{"compound": "Ca5MgGa2Ni4Rh5", "space_group": "P-42m", "method": "ML-r2SCAN meta-GGA", "interband contribution to ε2 at 1.25 eV": 29.7}
{"compound": "cubic Hf3 Ir3 Sn4", "space_group": "I-43d", "method": "ML-r2SCAN, of the electrons alone, at long wavelengths", "birefringence δ": 0.001}
{"compound": "orthorhombic As3 La6 S2 Se1", "space_group": "Immm", "method": "ML-r2SCAN+rVV10", "Re εr at 633 nm wavelength": 6.0}
{"compound": "orthorhombic Ir2 Sb1 V1", "space_group": "Cmcm", "method": "ML-r2SCAN meta-GGA", "largest principal plasma frequency [eV]": 3.24}